Predictions of a model fitted to DFT for possibly hypothetical materials (not simulated directly):

Compound  Symmetry  Case  Theory  Remark  Result
monoclinic Ba2GaSnP  P21/m, no. 11  La_Ba center, in the growth that favours it most  ML-r2SCAN+rVV10 with HSE06 band edges  further charges may be stable  formation energy with the Fermi level at midgap 0.3 eV
K2CaSnCl8  Fm-3m  (111) surface, from the bulk band edges  ML-r2SCAN+rVV10  -  ionization potential (IP) 7.4 eV
Sr2YCu3O7  Pmmm  -  ML-DFT-r2SCAN  -  bulk elastic modulus 137 GPa
CaGe in contact with 4H-SiC(000-1)  -  -  ML-r2SCAN with HSE06 band edges  this method failed a lab check  Schottky barrier to the conduction band 2.6 eV